Approximate values from a learned model (not first-principles results):

[ML-DFT-PBEsol] LaBa (P-62m): intrinsic resistivity at 300 K = 132 μΩ-cm
[ML-DFT-r2SCAN] Au13Pt7In2YCa14 (P2_1/m): intrinsic resistivity at 300 K = 27 μΩ-cm
[ML-DFT-r2SCAN] V2ScN2 (R-3m): intrinsic resistivity at 300 K = 34 μΩ-cm
[ML-DFT-r2SCAN] Bi4Ta6Nd2O3 (P2_1): intrinsic resistivity at 300 K = 93 μΩ-cm
[ML-DFT-r2SCAN] Co4ScLaGe3N (P3m1): intrinsic resistivity at 300 K = 43 μΩ-cm
[ML-DFT-r2SCAN] Mo2W3LaC6 (R-3m): intrinsic resistivity at 300 K = 121 μΩ-cm
[ML-DFT-PBEsol] BiRu2O6 (C2/c): intrinsic resistivity at 300 K = 92 μΩ-cm
[ML-DFT-r2SCAN] Pb2Pd7Zn3Y4 (P-6m2): intrinsic resistivity at 300 K = 43 μΩ-cm
[ML-DFT-r2SCAN] GaInV4N2 (P-6m2): intrinsic resistivity at 300 K = 49 μΩ-cm
[ML-PBEsol with spin–orbit coupling] CoCa (Cmcm): intrinsic resistivity at 300 K = 34 μΩ-cm
[ML-DFT-r2SCAN] Rh4MnCr3 (I4/mmm): intrinsic resistivity at 300 K = 24 μΩ-cm
[ML-PBEsol with spin–orbit coupling] Na8YNiBi6As (P-4m2): intrinsic resistivity at 300 K = 42 μΩ-cm